Learned estimates of DFT results for real and hypothetical materials (not calculations).

compound  space group  theory  mean imaginary part of the interband dielectric function from 800 to 2500 nm
Zn₆Ir₂Pt  P3̄m1  ML-r2SCAN meta-GGA  38.8